Estimates for ideal, clean interfaces

Formula & Functional & Remark & Separation work [J/m^2] \\
\hline
Zr$_{9}$S$_{2}$(001) [I4$_{1}$/amd]/HfRu(100) [Pm$\bar{3}$m] & ML-r2SCAN+rVV10 & - & 5 \\
PtIn$_{2}$(110) [Fm$\bar{3}$m]/Cu(111) [Fm$\bar{3}$m] & ML-r2SCAN+rVV10 & - & 2.47 \\
IrO$_{2}$(100) [P4$_{2}$/mnm]/MgF$_{2}$(100) [P4$_{2}$/mnm] & ML-r2SCAN+rVV10 & this method failed a lab check: work of separation & 2.67 \\
BaZnOS(010) [Cmcm]/SrN$_{6}$(011) [Fddd] & ML-r2SCAN+rVV10 & - & 0.8 \\